compound & symmetry & method & elastic modulus c66 [GPa] \\
\hline
Y2Mg3ZnCo3Si4Pt3 & I-4 & ML-DFT (r2SCAN) & 66.8 \\
Zr5Ti5CrCoSb4 & P-4m2 & ML-DFT (r2SCAN) & 69.6 \\
V2Al intermetallic & I4/mmm & ML-DFT (r2SCAN) & 113.7 \\
Y2Rh2Sn3 & C2/m & ML-DFT (r2SCAN) & 43.0 \\
Sr4MgAl intermetallic & C2/m & ML-DFT (r2SCAN) & 13.2 \\
Pb14H20O6 & P-1 & ML-r²SCAN+rVV10 & 9.5 \\
SmLu2U3Ag3O15 & C2/c & ML-DFT (r2SCAN) & 44.6 \\
BaPd2Zn2 & I4/mmm & ML-DFT (r2SCAN) & 14.6 \\
TiRh3Al2 intermetallic & P4/mmm & ML-DFT (r2SCAN) & 97.9 \\
CaLa3Ag2 & Pmc21 & ML-DFT (r2SCAN) & 15.2 \\
Sr2Pt2Sb (strontium platinum antimonide) & Immm & ML-DFT (r2SCAN) & 42.1 \\
CaMn3Be2Cu6S12 & P4/mnc & ML-DFT (r2SCAN) & 27.6 \\